Predictions of a model fitted to DFT for known or invented materials (not first-principles results):

## ZnFe(O2)F5(101) slab (space group Imma)
ML-r2SCAN+U+rVV10 results
ionization potential (IP): 7.84 eV

## Ca10CuIn5N12(001) slab (space group I-42m)
ML-DFT-r2SCAN results
ionization potential (IP): 3.03 eV

## KVO3(010) slab (space group Pma2)
ML-DFT-r2SCAN results
ionization potential (IP): 6.55 eV

## MnV2O6(0001) slab (space group P-31m)
ML-DFT-r2SCAN results
ionization potential (IP): 5.58 eV

## Tl2PdSi5S12(001) slab (space group P4/n)
ML-DFT-r2SCAN results
ionization potential (IP): 5.62 eV

## BaCl2(0001) slab (space group P-3m1)
ML-r2SCAN+D4 results
ionization potential (IP): 8.17 eV

## SrIn4O7(31-1) slab (space group C2/c)
ML-DFT-r2SCAN results
ionization potential (IP): 5.94 eV

## SiTaN4(111) slab (space group P-1)
ML-DFT-r2SCAN results
ionization potential (IP): 5.39 eV

## Sr4V6N12Te(110) slab (space group I-43m)
ML-DFT-r2SCAN results
ionization potential (IP): 4.51 eV

## Hg2Cd2CaTe5(021) slab (space group C2)
ML-r2SCAN+rVV10 results
ionization potential (IP): 5.48 eV

## CuInSiSe4(100) slab (space group I-4)
ML-DFT-r2SCAN results
ionization potential (IP): 5.73 eV

## LaBi3O6(11-20) slab (space group R-3)
ML-DFT-r2SCAN results
ionization potential (IP): 4.72 eV

## KNaGeO3(100) slab (space group Pna21)
ML-DFT-r2SCAN results
ionization potential (IP): 4.48 eV

## Ca3Sb2(10-11) slab (space group P-3m1)
ML-r2SCAN+rVV10 results
ionization potential (IP): 3.54 eV

## Cs5Sm6Y4Ag5Se20 (space group P21), (311) surface
ML-DFT-r2SCAN results
remark: 4f levels left out
ionization potential (IP): 4.66 eV

## KCdGaP2 (space group P2/m), (11-1) surface
ML-DFT-r2SCAN results
ionization potential (IP): 3.78 eV